Estimated by a model fitted to DFT

Crystal & Space group & Case & Functional & Association energy (Fermi energy at mid-gap, energy cost of separating the pair) [eV] \\
\hline
diamond cubic Si & Fd-3m & P on Si's site next to Pd on Si's site & ML-HSE06 & 0.56 \\